Surrogate-model predictions

When tetragonal Ni3P(110) on a cubic ScPd3(100) substrate is calculated with ML-r2SCAN+rVV10, the work of separation (WoS) is 3.25 J m-2. When hexagonal MgB2(0001) on an orthorhombic ThSe2(001) substrate is calculated with ML-r2SCAN+rVV10 (remark: this method failed a lab check: work of separation), the work of separation (WoS) is 1.61 J m-2. We ran ML-r2SCAN+rVV10 on Pm-3m Ni3Si(110) on I-42d CuGaTe2(110) (remark: this method failed a lab check: work of separation) and found that its work of separation (WoS) is 2.5 J m-2. When hexagonal Tb(0001) on a bcc Li(110) substrate is calculated with ML-r2SCAN+rVV10, the work of separation (WoS) is 1.46 J m-2. We ran ML-r2SCAN+rVV10 on tetragonal Zr3Ge(100) on a hexagonal LaCu2(10-11) substrate and found that its work of separation (WoS) is 2.53 J m-2. When tetragonal HfO2(001) on a cubic RbCaF3(110) substrate is calculated with ML-r2SCAN+rVV10, the work of separation (WoS) is 1.27 J m-2. We ran ML-r2SCAN+rVV10 on Pd(001) on V2C(111) (ζ-Fe2N type) (remark: this method has passed no lab check, and failed one on pairs that react) and found that its interfacial cleavage energy is 4.22 J m-2. When CuAu(101) on AlF3(01−12) (rhombohedral trifluoride type) is calculated with ML-r2SCAN+rVV10 (remark: this method failed a lab check: a work of adhesion's change between two substrates), the interfacial cleavage energy is 0.45 J m-2. When perovskite LaLuO3(100) on a cubic ZnAl2O4(110) substrate is calculated with ML-r2SCAN+rVV10, the work of separation (WoS) is 2.84 J m-2. We ran ML-r2SCAN+rVV10 on P6/mmm YB2(11-20) on Fd-3m SrPd2(110) and found that its work of separation (WoS) is 2.72 J m-2. We ran ML-r2SCAN+rVV10 on fcc Pt(100) on a B27-TiB(001) substrate and found that its work of separation (WoS) is 5.73 J m-2. When orthorhombic Mg2SiO4(101) on a tetragonal Ba2ZnN2(001) substrate is calculated with ML-r2SCAN+rVV10, the work of separation (WoS) is 1.73 J m-2. When β-Mo2N(001) on a cubic ZnGa2O4(100) substrate is calculated with ML-r2SCAN+rVV10 (remark: this method failed a lab check: work of separation), the work of separation (WoS) is 2.53 J m-2. When orthorhombic LaRh(010) on a rhombohedral Ba2NF(10-14) substrate is calculated with ML-r2SCAN+rVV10 (remark: this method failed a lab check: work of separation), the work of separation (WoS) is 1.32 J m-2. When monoclinic Ga2S3(010) on a rhombohedral LaCuO2(01-12) substrate is calculated with ML-r2SCAN+rVV10, the work of separation (WoS) is 0.67 J m-2. We ran ML-r2SCAN+rVV10 on body-centered tetragonal In(101) on an orthorhombic ZnSb(001) substrate (remark: this method failed a lab check: work of separation) and found that its work of separation (WoS) is 0.72 J m-2. We ran ML-r2SCAN+rVV10 on cubic BN(110) on an orthorhombic YAlO3(100) substrate and found that its work of separation (WoS) is 2.08 J m-2. When L10 MnPt(110) on an orthorhombic SrV2O6(001) substrate is calculated with ML-r2SCAN+rVV10 (remark: this method failed a lab check: work of separation), the work of separation (WoS) is 1.06 J m-2. We ran ML-r2SCAN+rVV10 on Bi(0001) on GeO2(100) (rutile structure) (remark: this method failed a lab check: a work of adhesion's change between two substrates) and found that its interfacial cleavage energy is 0.34 J m-2. We ran ML-r2SCAN+rVV10 on P63/mmc Re(10-10) on R-3m RbLuSe2(11-20) (remark: this method failed a lab check: work of separation) and found that its work of separation (WoS) is 1.38 J m-2. We ran ML-r2SCAN+rVV10 on tetragonal Sn(100) on a β′-NbRu(101) substrate and found that its work of separation (WoS) is 2.95 J m-2. When orthorhombic RuP2(010) on a rhombohedral SmSI(0001) substrate is calculated with ML-r2SCAN+rVV10, the work of separation (WoS) is 0.25 J m-2. We ran ML-r2SCAN+rVV10 on Cc Cu2SiSe3(010) on I-42d CuAlS2(110) and found that its work of separation (WoS) is 0.99 J m-2. When hexagonal Ru(10-10) on a C15 NdMg2(110) substrate is calculated with ML-r2SCAN+rVV10, the work of separation (WoS) is 3.69 J m-2. When orthorhombic FeB(110) on a monoclinic Ni3Sn4(001) substrate is calculated with ML-r2SCAN+rVV10, the work of separation (WoS) is 2.81 J m-2. We ran ML-r2SCAN+rVV10 on α-Ti3SiC2(0001) on an orthorhombic AgCu2PS4(010) substrate (remark: this method failed a lab check: work of separation) and found that its work of separation (WoS) is 3.22 J m-2. When cuprite Cu2O(110) on a monoclinic Cu2GeS3(010) substrate is calculated with ML-r2SCAN+rVV10, the work of separation (WoS) is 1.22 J m-2. When Au(001) on SrO(001) (rock salt type) is calculated with ML-r2SCAN+rVV10 (remark: this method failed a lab check: a work of adhesion's change between two substrates), the interfacial cleavage energy is 0.92 J m-2. When cubic HoTl(111) on a rhombohedral ZnTiO3(0001) substrate is calculated with ML-r2SCAN+rVV10 (remark: this method failed a lab check: work of separation), the work of separation (WoS) is 2.69 J m-2. We ran ML-r2SCAN+rVV10 on cubic LaS(100) on a hexagonal Sr(10-11) substrate and found that its work of separation (WoS) is 0.89 J m-2. When P-3m1 Co2AlSi2(11-20) on Fm-3m Co(100) is calculated with ML-r2SCAN+rVV10, the work of separation (WoS) is 3.86 J m-2. When tetragonal Nb4O5(100) on a cubic YZn(100) substrate is calculated with ML-r2SCAN+rVV10, the work of separation (WoS) is 3.35 J m-2.